| compound | symmetry | case | method | remark | result |
|---|---|---|---|---|---|
| MgZn3S4 | I-42m | Ca on Mg's site, in the growth that favours it most | ML-r2SCAN with HSE06 band edges | further charges may be stable | formation energy for E_F in the middle of the band gap 1.03 eV |
| monoclinic Dy₂SiS₅ | C2/c | P_{Si} defect, at the allowed chemical potentials that minimize its formation energy | ML-r2SCAN with HSE06 band edges | further charges may be stable | formation energy for E_F in the middle of the band gap 0.38 eV |
| cubic Be₁₅MnS₁₆ | I-43m | Mg_{Be} defect, at the allowed chemical potentials that minimize its formation energy | ML-r2SCAN with HSE06 band edges | further charges may be stable | formation energy for E_F in the middle of the band gap 0.34 eV |
| triclinic strontium metasilicate | P-1 | Al_{Si} defect, at the allowed chemical potentials that minimize its formation energy | ML-r2SCAN with HSE06 band edges | further charges may be stable | formation energy for E_F in the middle of the band gap 0.29 eV |
| triclinic LiZn₃InS₅ | P1 | P_{S} defect | an ML model of the study of a defect (r2SCAN, against HSE06's band edges) | further charges may be stable | E_form (mid-gap Fermi level, growth conditions favoring the defect) 1.04 eV |
| orthorhombic Zn₃WN₄ | Pmn2₁ | Re_{W} defect | an ML model of the study of a defect (r2SCAN, against HSE06's band edges, with one trapped carrier's self-interaction removed) | further charges may be stable | E_form (mid-gap Fermi level, growth conditions favoring the defect) 1.18 eV |
| cubic cadmium sulfide | F-43m | N_{S} defect, at the allowed chemical potentials that minimize its formation energy | ML-r2SCAN+rVV10 with HSE06 band edges | further charges may be stable | formation energy for E_F in the middle of the band gap 3.10 eV |
| MgInSbTe | R3m | Te vacancy, in the growth that favours it most | ML-r2SCAN+rVV10 with HSE06 band edges | further charges may be stable | formation energy for E_F in the middle of the band gap 1.83 eV |
| trigonal K₂Sr₂Si₂O₇ | P-31m | Niᵢ defect | an ML model of the study of a defect (r2SCAN, against HSE06's band edges) | further charges may be stable | E_form (mid-gap Fermi level, growth conditions favoring the defect) 2.85 eV |
| monoclinic RbRh₃S₅ | C2/m | S_{Rb} defect, at the allowed chemical potentials that minimize its formation energy | ML-r2SCAN with HSE06 band edges | further charges may be stable | formation energy for E_F in the middle of the band gap 1.65 eV |
| rhombohedral Bi₂Te₂Se | R-3m | Beᵢ defect | an ML model of the study of a defect (r2SCAN+rVV10, against HSE06's band edges) | further charges may be stable | E_form (mid-gap Fermi level, growth conditions favoring the defect) 0.94 eV |
| ScPSe3S | P-1 | Br on Se's site, in the growth that favours it most | ML-r2SCAN+rVV10 with HSE06 band edges | further charges may be stable | formation energy for E_F in the middle of the band gap 1.09 eV |
| monoclinic ZnAl₃GeN₅ | Cm | Ge_{Zn} defect, at the allowed chemical potentials that minimize its formation energy | ML-r2SCAN with HSE06 band edges | further charges may be stable | formation energy for E_F in the middle of the band gap 0.88 eV |
| rhombohedral Y₄Cd₃GaAsS₉ | R-3 | F_{S} defect, at the allowed chemical potentials that minimize its formation energy | ML-r2SCAN with HSE06 band edges | further charges may be stable | formation energy for E_F in the middle of the band gap 0.61 eV |
| AgHgTeI | P212121 | interstitial H | an ML model of the study of a defect (r2SCAN+rVV10, against HSE06's band edges) | further charges may be stable | E_form (mid-gap Fermi level, growth conditions favoring the defect) 1.62 eV |
| tetragonal copper aluminum disulfide | I-42d | Nb_{Cu} defect, at the allowed chemical potentials that minimize its formation energy | ML-r2SCAN with HSE06 band edges | further charges may be stable | formation energy for E_F in the middle of the band gap 3.57 eV |
| rhombohedral Li₄Sc₃InS₈ | R-3m | Li_{Sc} defect, at the allowed chemical potentials that minimize its formation energy | ML-r2SCAN with HSE06 band edges | further charges may be stable | formation energy for E_F in the middle of the band gap 0.69 eV |
| monoclinic bismuth selenite | P2₁/c | Zr_{Bi} defect, at the allowed chemical potentials that minimize its formation energy | ML-r2SCAN with HSE06 band edges | further charges may be stable | formation energy for E_F in the middle of the band gap 1.26 eV |
| monoclinic ordered SiSe₀.₅Te₁.₅ | Cm | Te_{Se} defect, at the allowed chemical potentials that minimize its formation energy | ML-r2SCAN+rVV10 with HSE06 band edges | further charges may be stable | formation energy for E_F in the middle of the band gap -0.12 eV |
| monoclinic ordered AgYTe₀.₅S₁.₅ | C2 | Nb_{Y} defect, at the allowed chemical potentials that minimize its formation energy | ML-r2SCAN+rVV10 with HSE06 band edges | further charges may be stable | formation energy for E_F in the middle of the band gap 1.56 eV |
| monoclinic arsenic trisulfide | P2₁/c | Sᵢ defect, at the allowed chemical potentials that minimize its formation energy | ML-r2SCAN+rVV10 with HSE06 band edges | further charges may be stable | formation energy for E_F in the middle of the band gap 0.78 eV |
| Ba5Se4S | Immm | N on Se's site, in the growth that favours it most | ML-r2SCAN+rVV10 with HSE06 band edges | further charges may be stable | formation energy for E_F in the middle of the band gap 1.69 eV |
| cubic PaRhSn | F-43m | Al_{Sn} defect | an ML model of the study of a defect (r2SCAN, against HSE06's band edges) | further charges may be stable | E_form (mid-gap Fermi level, growth conditions favoring the defect) 0.65 eV |
| Mg4P6N12S | I-43m | I on S's site, in the growth that favours it most | ML-r2SCAN with HSE06 band edges | further charges may be stable | formation energy for E_F in the middle of the band gap 0.48 eV |